Surrogate-model predictions

At the ML-estimated r²SCAN+rVV10 level, Fm-3m LaSb(100) on top of P4<sub>2</sub>/n Nb<sub>3</sub>Si(100) shows an interfacial work of separation of 1.9 J/m^2.
At the ML-estimated r²SCAN+rVV10 level, Fm-3m NbN(100) on top of I4/mcm CoSn<sub>2</sub>(101) shows an interfacial work of separation of 1.4 J/m^2.
According to ML-estimated r²SCAN+rVV10, Fd-3m YNi2(110) on Pm-3m SrMg(110) has an interfacial work of separation of 2.2 J/m^2.
According to ML-estimated r²SCAN+rVV10, Sc(0001) on BaWO4(001) (scheelite structure) (remark: this method failed a lab check: a work of adhesion's change between two substrates) has an interfacial work of separation of 1.9 J/m^2.